Machine-learning estimates, not calculations

[surrogate HSE06] monoclinic HfO2, complex of B on the Hf site and C replacing an O atom: binding energy (positive if they attract) (B_Hf(-1) + C_O(+6) → B_Hf–C_O(+5)) = 4.26 eV
[ML-estimated HSE06] beta-Ga2O3 [C2/m], F_O-Ni_i complex: equilibrium binding energy at mid-gap = -0.82 eV
[ML-HSE06] BAs [F-43m], Hf_B-V_B pair in the 0 charge state, zinc-blende: diffusion barrier = 4.2 eV
[ML-estimated HSE06] rutile TiO2 [P42/mnm], substitutional In on the Ti site adjacent to the Be-on-Ti substitution (remark: shallow levels aren't counted): thermodynamic charge transition level (0/-1) from the valence band = 0.49 eV
[ML-predicted HSE06] wurtzite AlN, Sn_Al substitution beside Fe at an Al site: binding energy, neutral complex from neutral partners = 1.95 eV
[ML-predicted HSE06] bixbyite In2O3, nearest-neighbor pair of interstitial O and a Ni atom at an interstitial site: complex binding energy with E_F at mid-gap = 0.33 eV
[estimated HSE06] α-quartz SiO2, substitutional Fe on the Si site as a nearest neighbour of an extra Li atom between lattice sites: neutral complex dissociation energy = 6.53 eV
[estimated r2SCAN] WS2 [P63/mmc], Cr in interstitial configuration, q = +2, bulk 2H: long-range migration barrier = 0.99 eV
[ML-predicted HSE06] bulk hexagonal BN, C-on-N substitution and one F atom in an interstitial position on neighbouring sites (remark: shallow levels aren't counted): -1/-2 transition level relative to the CBM (downward) = 1.65 eV
[ML-predicted r2SCAN] GaN [P63mc], interstitial Ru atoms, q = +4, wurtzite: kinetic barrier to long-range diffusion = 2.09 eV
[ML-estimated HSE06] diamond cubic Si [Fd-3m], vacant silicon site next to interstitial nickel: energy released by the reaction v_Si(-2) + Ni_i(0) → v_Si–Ni_i(-2) = 1.5 eV
[ML-predicted HSE06] 4H-SiC [P63mc], K interstitial next to interstitial Si (remark: shallow levels aren't counted): ε(+3/+2) referenced to the valence band edge = 1.35 eV
[surrogate HSE06] bulk 2H-WSe2, Cl_i-Co_i complex: binding energy (attraction positive) for Cl_i(0) + Co_i(0) → Cl_i–Co_i(0) = 0.72 eV
[surrogate HSE06] SiGe, ordered as zinc blende (the real alloy is random), complex of a V_Si vacancy and a Na atom at an interstitial site: complex binding energy, v_Si(0) + Na_i(+1) → v_Si–Na_i(+1) = 0.45 eV
[ML-estimated HSE06] zinc-blende CdTe [F-43m], Ga_Cd-Ti_Cd complex: Fermi-level-dependent binding energy at mid-gap = -0.08 eV
[ML-HSE06] zircon (ZrSiO4), C on O's site next to Ge on Si's site: binding energy for C_O(+4) + Ge_Si(0) → C_O–Ge_Si(+4) = 1.41 eV
[surrogate HSE06 hybrid DFT] β-trisilicon tetranitride, vanadium interstitial next to the H interstitial: binding energy (neutral pair from neutral constituents, energy released on pairing) = 2.94 eV
[surrogate r2SCAN] ZnSe, P(Se) diffusing via V(Se), q = 0, zinc-blende: migration barrier = 1.99 eV
[estimated HSE06] monoclinic ZrO2, single Al atom replacing Zr immediately neighbouring a vacancy on the Zr sublattice: binding energy of the -5 complex = 0.08 eV
[surrogate HSE06] zinc-blende GaP [F-43m], Na_Ga-Nb_Ga complex (remark: shallow levels aren't counted): transition level for 0/-1 relative to the VBM = 1.24 eV
[surrogate HSE06] germanium, tellurium on the germanium site next to zinc replacing a germanium atom: neutral complex dissociation energy = 2.95 eV
[ML-estimated HSE06] MgO [Fm-3m], complex of Li on the Mg site and a K interstitial (remark: shallow levels aren't counted): E(+1/0) − E_VBM = 0.16 eV
[ML-estimated HSE06] bixbyite Sc2O3, O vacancy next to an extra, interstitial Co atom: binding energy (positive if they attract) (between neutral defects) = 1 eV
[surrogate r2SCAN] SnO [P4/nmm], interstitial H atom in charge state -1, tetragonal: activation energy for migration = 0.51 eV